According to ML-HSE06 with spin–orbit coupling, the AlAsSb (43.75% Sb)/GaSb interface, strained to In0.125Al0.875Sb (001) (remark: this method failed a lab check) has a VBM of the first layer relative to the second layer of -0.6 eV. At the ML-r2SCAN level, PdTe on ZnSe(110) shows a specific interfacial energy of 0.7 J/m². At the ML model of a learned potential level, amorphous Sb15As6Te70Se9 shows a mass density (ρ) of 5.8 g/cm^3. According to ML-r2SCAN+rVV10, LiC5H3O4N2·H2O [P1] has an E_f of -0.8 eV/atom.